{"formula": "tetragonal HfZrPt", "sg": "P4/nmm", "xc": "ML-r2SCAN meta-GGA", "reflectance (550 nm) [%]": 57.9}
{"formula": "orthorhombic Sr₂IrC", "sg": "Immm", "xc": "ML-r2SCAN+rVV10", "remark": "probably metallic, and in good metals electrons carry most of the heat", "minimum lattice thermal conductivity [W/(m K)]": 0.440}
{"formula": "orthorhombic SrCl₂ (strontium dichloride)", "sg": "Pnnm", "xc": "ML-r2SCAN+rVV10 and r2SCAN", "hole Frohlich coupling": 7.5}
{"formula": "NbV3O10", "sg": "Pc", "xc": "ML-r2SCAN+U", "net magnetic moment [μB/atom]": 0.000}
{"formula": "tetragonal ordered CdTe₀.₅Se₀.₅", "sg": "P4̄m2", "xc": "ML-r2SCAN+rVV10 and r2SCAN", "electron polaron mass [m_e]": 0.093}
{"formula": "Na2BaPbBr6", "sg": "R3", "xc": "ML-HSE06 hybrid DFT", "predicted least direct gap with spin-orbit coupling [eV]": 4.07}
{"formula": "hexagonal Y₃Pt₂Zn₃", "sg": "P6̄2m", "xc": "ML-r2SCAN meta-GGA", "rms Fermi velocity [×10⁵ m/s]": 4.40}
{"formula": "tetragonal KTlPuF₆", "sg": "P4₂nm", "xc": "ML-HSE06 hybrid DFT", "predicted least direct gap [eV]": 3.58}